Formula & Theory & Free energy of segregation to grain boundaries [eV] \\
\hline
iodine in nickel at 850 K & ML-r²SCAN & -1.30 \\
nitrogen in molybdenum at 900 K & ML-r²SCAN & -2.07 \\
ruthenium in nickel at 500 K & ML-r²SCAN & -0.23 \\
In in Rh at 900 K & ML-r²SCAN & -0.51 \\
tantalum in aluminum at 800 K & ML-r²SCAN & -0.31 \\
F in Cu at 500 K & ML-r²SCAN & -0.97 \\
cobalt in palladium at 900 K & ML-r²SCAN & -0.17 \\
Co in Pt at 400 K & ML-r²SCAN & 0.04 \\